Estimates, from a fitted model

For each compound: ML-estimated Debye temperature [K]; ML-estimated bulk modulus K [gigapascals]
ScRe$_4$Al$_8$ | 426, 162
Immm Sr2ZnO3 | 410, 101
ordered K$_{5.5}$Li$_{0.5}$SmCd$_2$O$_9$ | 293, 51
CoTe | 266, 81
HoTi$_3$ | 312, 80
BiRu$_2$ | 221, 172
S4SbSm | 244, 47.0
Er$_5$Cu$_9$Sn$_7$ (P$\bar{6}$, no. 174) | 279, 88